Calculated results with some random noise added

According to approximate hybrid DFT (HSE06), interstitial N next to interstitial O in diamond cubic Si (space group Fd-3m) has a binding energy E_b for neutral defects (isolated defects minus complex) of 1 eV.
According to approximate hybrid DFT (HSE06), a strontium–yttrium defect pair (Sr_Hf–Y_Zr) in monoclinic ordered Hf0.5Zr0.5O2 (space group Pc) (an ordered alloy) (remark: the host may rearrange around Sr_Hf–Y_Zr(0)) has a binding energy E_b for neutral defects (isolated defects minus complex) of 0.1 eV.
At the approximate hybrid DFT (HSE06) level, an indium–copper defect pair (In_Hf–Cu_i) in monoclinic HfO2 (space group P21/c) shows a binding energy E_b for (In_Hf–Cu_i) (q = +1) from In_Hf (q = -1) + Cu_i (q = +2) (isolated defects minus complex) of 0.45 eV.
At the approximate hybrid DFT (HSE06) level, interstitial H next to interstitial O in 4H-SiC (space group P63mc) shows a binding energy E_b for (H_i–O_i) (q = +1) from H_i (q = +1) + O_i (q = 0) (isolated defects minus complex) of 2.18 eV.
According to approximate hybrid DFT (HSE06), a carbon–carbon defect pair (C_Al–C_O) in alpha-Al2O3 (space group R-3c) (remark: the host may rearrange around C_Al–C_O(+7); C_Al–C_O(+7) may not be converged; C_O(+6) may not be converged; a level of C_Al–C_O may be missing) has a binding energy E_b for (C_Al–C_O) (q = +7) from C_Al (q = +1) + C_O (q = +6) (isolated defects minus complex) of 0.56 eV.
According to approximate hybrid DFT (HSE06), a phosphorus–phosphorus defect pair (P_Si–P_Si) in zircon (ZrSiO4) (remark: some electrons of P_Si–P_Si(-4) may be the host's own; P_Si–P_Si(-4) may not be converged; some electrons of P_Si(-3) may be the host's own) has a binding energy E_b for (P_Si–P_Si) (q = -4) from P_Si (q = -3) + P_Si (q = -1) (isolated defects minus complex) of 0.1 eV.
According to approximate hybrid DFT (HSE06), a silicon–vacancy defect pair (Si_Hf–V_O) in hafnon (HfSiO4) (remark: the host may rearrange around Si_Hf(+2)) has a binding energy E_b for Fermi level at the valence band maximum (isolated defects minus complex) of 0.28 eV.
According to approximate hybrid DFT (HSE06), a lithium–zinc defect pair (Li_Al–Zn_Al) in wurtzite AlN (space group P63mc) has a binding energy E_b for Fermi level in the middle of the gap (isolated defects minus complex) of -1.03 eV.